# Approximate values from a learned model for materials that may not exist (not simulated directly)

[ML-r²SCAN] TaNi2Sb (Amm2): plasma frequency ωp = 2.69 eV
[ML-r²SCAN] VCr10C3 (Fm-3m, No. 225): plasma frequency ωp = 1.49 eV